# Neural-network predictions for known or invented materials

Calculations on RbTiI₃ in P1 with ML-r2SCAN+U+rVV10 yield an electron density-of-states effective mass of 10 m_0.
Calculations on K₄Re₂OI₁₀ in I4/mmm with ML-r2SCAN+rVV10 yield a hydrostatic pressure coefficient of the energy gap of -66 meV/GPa.
With ML-r2SCAN, we obtain for La₃Sc₂Zn₈In in Cm a reflectance at a wavelength of 550 nm of 60 %.
With ML-r2SCAN, we obtain for Ti₂Ir₅Ga₂ in R3̄m a lowest plasmon energy of 18 eV.